(10-11)-oriented rhombohedral Ho2 O12 W3 surface (R-3c) by ML-r2SCAN → surface energy γ 0.6 J/m^2
tetragonal Au2 C1 N1 Y2 (P4/nmm) by ML-r2SCAN → formation energy per atom -0.9 eV atom⁻¹
(001)-oriented tetragonal As1 Ru4 Zn3 surface (P4/nmm) by an ML model of the study of adsorption in HSE06 (starting from r2SCAN's structures) → ΔE_S* (HSE06) -1.1 eV
tetragonal Be1 Fe3 Ga1 O8 Zn1 (P42/mcm) by ML-r2SCAN → bulk elastic modulus 198 GPa
monolayer MoSe2 on NiTe2 by ML-r2SCAN+rVV10 with HSE06 band edges (remark: this method failed a lab check) → n-type SBH 0.8 eV
β-Al0.5In0.25Ga1.25O3/β-Ga1.5In0.5O3 heterojunction, (010) orientation, at the in-plane lattice constant of β-Al1.25In0.5Ga0.25O3 by an ML model of a dielectric-dependent hybrid + SOC (remark: this method failed a lab check) → conduction-band edge of β-In0.5Ga1.5O3 above that of β-Al0.5In0.25Ga1.25O3 -0.7 eV
amorphous Si20.7Mg11.9Y5.7O61.8 by an ML model of a learned potential → density ρ 3.0 g/cm^3
amorphous Hf19.6Al9.8Mg8.3O62.3 by ML-r2SCAN (remark: a learned potential made the glass) → DC dielectric constant 15